formula; space group; method; remark; estimated energy band gap [eV]
ordered CdSi0.4Sn0.6Ag2S4; Pm; ML-r2SCAN+rVV10; -; 0.8
HfZr2N4; C2/m; ML-r2SCAN; -; 1.0
YCaSbSe4; Pnma; ML-r2SCAN+rVV10; -; 1.5
HgCuBeMn6Te5S16; P-1; ML-r2SCAN; -; 0.0
PtCoSb3; Cmcm; ML-r2SCAN; -; 0.0
Ir2VHo2Si3; Cmcm; ML-r2SCAN; 4f levels left out; 0.0
Y8CP3S3; R-3m; ML-r2SCAN+rVV10; -; 0.0
Na6Ni9(PO4)8; P-1; ML-r2SCAN; -; 2.5
AgYO; Cmce; ML-r2SCAN; -; 0.0
Mg3P2O8; R-3m; ML-r2SCAN; -; 6.2
MoLuO4Br; C2/m; ML-r2SCAN; -; 2.1
Ag2Cu2ZnVO8; P-1; ML-r2SCAN; -; 0.0